Predictions of a model fitted to DFT

| Formula | Symmetry | Method | Highest polar longitudinal frequency [cm-1] |
|---|---|---|---|
| Cs<sub>2</sub>CaPbI<sub>2</sub>Cl<sub>4</sub> | I2<sub>1</sub>2<sub>1</sub>2<sub>1</sub> | ML-r2SCAN+rVV10 and r2SCAN | 268 |
| Mg3BaTe4 | P-43m | ML-r2SCAN | 280 |
| Ca<sub>3</sub>In<sub>2</sub>N<sub>4</sub> | C2/c | ML-r2SCAN | 626 |
| PbSb<sub>2</sub>S<sub>4</sub> | Pnma | ML-r2SCAN | 325 |
| BaNiO3 | P6_3/mmc | ML-r2SCAN+U and HSE06 | 679 |
| Mn<sub>4</sub>Sn<sub>2</sub>H<sub>9</sub>Br<sub>3</sub> | Pm | ML-r2SCAN and HSE06 | 1989 |
| YTaO4 | I41/amd | ML-r2SCAN | 903 |
| Mg<sub>5</sub>CuO<sub>6</sub> | C2/m | ML-r2SCAN and HSE06 | 707 |
| TaCrCo<sub>2</sub>Si<sub>2</sub>O<sub>10</sub> | P-1 | ML-r2SCAN+U and HSE06 | 1103 |
| Na10Zn5Cl12F8 | Fd-3m | ML-r2SCAN | 434 |
| K<sub>2</sub>MnP<sub>2</sub>O<sub>7</sub> | P2<sub>1</sub>/c | ML-r2SCAN+U and HSE06 | 1236 |
| Ba<sub>2</sub>OI<sub>2</sub> | Ibam | ML-r2SCAN+rVV10 and r2SCAN | 389 |
| KGe6H3BrClO4 | Cc | ML-r2SCAN+rVV10 and r2SCAN | 2610 |
| ZnSn<sub>2</sub>Cl<sub>6</sub> | P-1 | ML-r2SCAN and r2SCAN+rVV10 | 327 |
| La3InS6 | P21212 | ML-r2SCAN+rVV10 and r2SCAN | 350 |
| Ca<sub>3</sub>TiZr<sub>2</sub>N<sub>6</sub> | C2/m | ML-r2SCAN | 642 |
| K3V2H6S3NO9 | Cm | ML-r2SCAN | 3601 |
| Na(H<sub>3</sub>AsO<sub>4</sub>)(HSO<sub>4</sub>) | P2<sub>1</sub> | ML-r2SCAN and r2SCAN+rVV10 | 3308 |
| PbWO4 | Pnma | ML-r2SCAN and r2SCAN+rVV10 | 962 |
| Ba<sub>4</sub>FeSbO<sub>8</sub> | P-1 | ML-r2SCAN+U and HSE06 | 700 |
| Mn(OLi)Cl | C2/m | ML-r2SCAN and r2SCAN+rVV10 | 613 |
| Li<sub>2</sub>Ca<sub>3</sub>Ta<sub>2</sub>O<sub>9</sub> | R32 | ML-r2SCAN | 824 |
| Sr3SiO4F2 | Pnma | ML-r2SCAN+U and HSE06 | 980 |
| NaZnP | P4/nmm | ML-r2SCAN | 319 |
| beryllium hypophosphite | Pmma | ML-r2SCAN and r2SCAN+rVV10 | 2527 |
| Sn<sub>2</sub>GeMoO<sub>8</sub> | Imm2 | ML-r2SCAN | 786 |
| Co<sub>2</sub>Zr<sub>3</sub>O<sub>8</sub> | Pmn2<sub>1</sub> | ML-r2SCAN+U and PBEsol+U | 732 |
| HfTi3NbBiO12 | P21/c | ML-r2SCAN | 862 |
| RbYSe<sub>2</sub> | R-3m | ML-r2SCAN and r2SCAN+rVV10 | 227 |
| Er<sub>2</sub>Ru<sub>2</sub>S<sub>7</sub> | I4mm | ML-PBEsol+U | 436 |
| KLaSe2 | R-3m | ML-r2SCAN and r2SCAN+rVV10 | 205 |
| CrSnVO<sub>6</sub> | P4<sub>2</sub>nm | ML-r2SCAN+U and HSE06 | 788 |